Formula & Space group & System & Method & Remark & Result \\
\hline
monoclinic tin fluoride (SnF3) & C2/c & - & ML-r2SCAN+U+rVV10 & - & predicted band gap 3.64 eV \\
cubic GaP(100) grown on β-Mo2N(100) & - & - & ML-r2SCAN+rVV10 & this method failed a lab check & work of separation 2.50 J/m² \\
Cu2ZnTeO6 & P-1 & - & ML-r2SCAN & - & static dielectric constant 12.2 \\
β-AlIn0.5Ga0.5O3/β-In0.5Ga1.5O3 heterojunction, (001) orientation, at the in-plane lattice constant of β-Al0.25Ga1.75O3 & - & - & an ML model of a dielectric-dependent hybrid + SOC & this method failed a lab check & hole barrier from the first layer into the second -0.12 eV \\
non-crystalline (La2O3)0.342(TiO2)0.336(ZrO2)0.322 & - & - & ML-r2SCAN+rVV10 & a learned potential made the glass & formation energy -3.67 eV/atom \\
RbBiTe2 & R-3m & at 300 K & ML-r2SCAN & - & isotopically pure lattice thermal conductivity 1.13 W/(m K) \\
orthorhombic intermetallic MgZrIn4 & Pmma & In–Mg exchange defect, charge: 0 & ML-r2SCAN & - & energy to exchange two nearby atoms 0.33 eV \\
tetragonal intermetallic Gd2BiFe & I-42d & - & ML-r2SCAN+rVV10 & without LO-TO splitting & highest zone-center phonon 197 cm-1 \\